Note: every value here is a machine-learned estimate of the named method's result; none was calculated or measured. Some random noise has been added.

Evaluating the pair binding strength (energy by which the neutral pair lies below its separate neutral constituents) for the Pt interstitial and one S atom in place of a host O atom in adjacent positions in the cuprite Cu2O lattice with ML-estimated HSE06 gives about 0.8 eV.
For a system consisting of Sn on a host lattice site at an interface site in the amorphous Si0.7Ge0.3O2/Si(001) stack (remark: an idealized interface; a learned potential made the glass), the ML-estimated r2SCAN interfacial dopant segregation energy is -0.5 eV.
The ML-estimated HSE06 functional places the interstitial detachment energy (cost of moving the added interstitial far from the cluster, all species neutral) for interstitial Zr held at the ZnV cluster in silicon at 3.11 eV.
The bulk-to-interface segregation energy for an interface between amorphous Zr0.6Tm0.4O1.54N0.17 and Si(001) containing the Bi-on-Si substitution (remark: an idealized interface; a learned potential made the glass), according to ML-estimated r2SCAN, is about -1.07 eV.
For the dopant segregation energy of a substitutional N atom at the plane of contact between ZrGe (FeB type) and Ge(110) (remark: an idealized interface), ML-estimated r2SCAN yields -3.26 eV.
For the relaxed interfacial work of separation for B-ended MoB2(0001) (rhombohedral MoB2 structure) covered first with Si at an areal density of 4.2 nm^-2 and then with Na(110) (remark: not checked against measurements), the ML-estimated r2SCAN value is about 1.3 J/m².
Checked the ML-estimated r2SCAN dopant segregation energy (best interface site relative to the semiconductor interior, negative if the interface is preferred) for substitutional Se on the Si site located at the SiGe(110)/ScSi boundary (remark: an idealized interface) and got -3.0 eV.
